Values estimated by a neural network for real and hypothetical materials (not calculations).

Task: estimate the ML-r²SCAN+rVV10 result for KNa2I3 (Pnma).
Answer: vibrational free energy at 200 K -28.8 meV per atom

Task: estimate the ML-r²SCAN result for Ir2FeGa (I4/mmm).
Answer: free-carrier plasma energy without interband screening 4.96 eV